Approximate values from a learned model for known or invented materials (not simulated directly)

ML-r²SCAN+rVV10 with HSE06 band edges gives a BaF2(111) (Fm-3m)/ZnGeP2(110) (I-42d) stack, fit 3 a band offset VBM(film) − VBM(substrate) of -5.13 eV. ML-r²SCAN+rVV10 with HSE06 band edges predicts that a GaP(100) (F-43m)/CdZnTe2(100) (P-4m2) [zincblende (110)] stack has a band offset VBM(film) − VBM(substrate) of -0.27 eV. ML-r²SCAN+rVV10 with HSE06 band edges gives a BaSiO3(001) (P2_12_12_1)/HfO2(111) (Fm-3m) stack a band offset VBM(film) − VBM(substrate) of -0.64 eV. ML-r²SCAN+rVV10 with HSE06 band edges gives I4/mmm Ba2ZnN2(101) on R-3c AlF3(11-20) a band offset VBM(film) − VBM(substrate) of 7.04 eV. ML-r²SCAN+rVV10 with HSE06 band edges predicts that a Se(10-10) (P3_121)/Sr4As2O(001) (I4/mmm) stack, fit 2 has a band offset VBM(film) − VBM(substrate) of -0.41 eV. ML-r²SCAN+rVV10 with HSE06 band edges gives F-43m CdTe(110) on Pm-3m TlBr(110) a band offset VBM(film) − VBM(substrate) of 0.86 eV. ML-r²SCAN+rVV10 with HSE06 band edges gives a BaTiF6(11-20) (R-3m)/CoCr2O4(110) (Fd-3m) stack a band offset VBM(film) − VBM(substrate) of -4.47 eV. ML-r²SCAN+rVV10 with HSE06 band edges predicts that P42/mnm MgF2(110) on P3221 SiO2(10-10) has a band offset VBM(film) − VBM(substrate) of -1.46 eV. ML-r²SCAN+rVV10 with HSE06 band edges gives an Ar(100) (Fm-3m)/GeTe(100) (Fm-3m) stack a band offset VBM(film) − VBM(substrate) of -6.53 eV. ML-r²SCAN+rVV10 with HSE06 band edges gives a Si3N4(10-10) (P31c)/NaMgF3(001) (Pnma) stack, fit 3 a band offset VBM(film) − VBM(substrate) of 4.73 eV. ML-r²SCAN+rVV10 with HSE06 band edges gives I-42d CdSnP2(101) on F-43m WAs(100), fit 2 a band offset VBM(film) − VBM(substrate) of -0.15 eV. ML-r²SCAN+rVV10 with HSE06 band edges gives a BaF2(111) (Fm-3m)/CuGaSe2(110) (I-42d) stack a band offset VBM(film) − VBM(substrate) of -4.84 eV.